Surrogate-model predictions

formula & functional & remark & result \\
\hline
hexagonal NbAu2(11-20) deposited on hexagonal MoSe2(0001) & ML-r²SCAN+rVV10 & this method failed a lab check: work of separation & work per unit area to separate the interface into two free surfaces 1.17 J/m^2 \\
P4/mmm PdHg(110) on Pm-3m YB6(111) & ML-r²SCAN+rVV10 & - & work per unit area to separate the interface into two free surfaces 1.62 J/m^2 \\
tetragonal Cu2CdSiTe4(001) deposited on cubic BaSnO3(100) & ML-r²SCAN+rVV10 & - & work per unit area to separate the interface into two free surfaces 0.87 J/m^2 \\
orthorhombic TlI(010) deposited on rhombohedral AlF3(01-12) & ML-r²SCAN+rVV10 & - & work per unit area to separate the interface into two free surfaces 0.24 J/m^2 \\
hexagonal Zr(0001) deposited on cubic SrTiO3(110) & ML-r²SCAN+rVV10 & this method failed a lab check: work of separation & work per unit area to separate the interface into two free surfaces 2.62 J/m^2 \\
orthorhombic Zn2SnO4(001) [spinel (100)] deposited on cubic LiAlGe(110) & ML-r²SCAN+rVV10 & - & work per unit area to separate the interface into two free surfaces 1.74 J/m^2 \\
Fddd TiSi2(111) on P6/mmm VB2(10-11) & ML-r²SCAN+rVV10 & - & work per unit area to separate the interface into two free surfaces 2.47 J/m^2 \\
Pd(111) on CaWO4(112) (scheelite structure) & ML-r²SCAN+rVV10 & this method failed a lab check: a work of adhesion's change between two substrates & reversible work per unit area to separate the interface into two free surfaces 0.8 J/m^2 \\
trigonal Ag2F(10-10) deposited on hexagonal YCuO2(10-10) & ML-r²SCAN+rVV10 & this method failed a lab check: work of separation & work per unit area to separate the interface into two free surfaces 1.17 J/m^2 \\
cubic RbCaF3(110) deposited on cubic CaTe(100) & ML-r²SCAN+rVV10 & - & work per unit area to separate the interface into two free surfaces 0.91 J/m^2 \\
tetragonal InGaSb2(100) [zincblende (110)] deposited on cubic ScF3(110) & ML-r²SCAN+rVV10 & - & work per unit area to separate the interface into two free surfaces 0.41 J/m^2 \\
tetragonal MnPt(110) deposited on hexagonal Tc(10-11) & ML-r²SCAN+rVV10 & - & work per unit area to separate the interface into two free surfaces 4.65 J/m^2 \\
hexagonal Be(10-11) deposited on hexagonal Pt2B(10-10) & ML-r²SCAN+rVV10 & - & work per unit area to separate the interface into two free surfaces 3.77 J/m^2 \\
Pm-3m MgAu(100) on Fm-3m LiI(100) & ML-r²SCAN+rVV10 & this method failed a lab check: work of separation & work per unit area to separate the interface into two free surfaces 0.45 J/m^2 \\
cubic VTc(110) deposited on hexagonal CuI(11-20) & ML-r²SCAN+rVV10 & this method failed a lab check: work of separation & work per unit area to separate the interface into two free surfaces 1.53 J/m^2 \\
orthorhombic YGe3(010) deposited on cubic Co2FeAl(100) & ML-r²SCAN+rVV10 & - & work per unit area to separate the interface into two free surfaces 4.65 J/m^2 \\
Fm-3m Ac(100) on Pm-3n W(100) & ML-r²SCAN+rVV10 & - & work per unit area to separate the interface into two free surfaces 3.17 J/m^2 \\
hexagonal Mo2GaC(10-12) deposited on hexagonal Zr(10-10) & ML-r²SCAN+rVV10 & - & work per unit area to separate the interface into two free surfaces 4.46 J/m^2 \\
hexagonal VB2(10-12) deposited on hexagonal BN(0001) & ML-r²SCAN+rVV10 & this method failed a lab check: work of separation & work per unit area to separate the interface into two free surfaces 0.81 J/m^2 \\
hexagonal Nb5N6(0001) deposited on hexagonal BeO(10-10) & ML-r²SCAN+rVV10 & this method failed a lab check: work of separation & work per unit area to separate the interface into two free surfaces 1.85 J/m^2 \\
Pm-3m LaMg(100) on R-3m Th3N4(0001) & ML-r²SCAN+rVV10 & this method failed a lab check: work of separation & work per unit area to separate the interface into two free surfaces 1.6 J/m^2 \\
tetragonal InBi(001) deposited on hexagonal RhTe(10-10) & ML-r²SCAN+rVV10 & - & work per unit area to separate the interface into two free surfaces 0.39 J/m^2 \\
cubic HgPo(100) deposited on tetragonal SrS2(112) & ML-r²SCAN+rVV10 & this method failed a lab check: work of separation & work per unit area to separate the interface into two free surfaces 0.59 J/m^2 \\
hexagonal WN(10-10) deposited on hexagonal Y5Si3(10-10) & ML-r²SCAN+rVV10 & - & work per unit area to separate the interface into two free surfaces 2.83 J/m^2 \\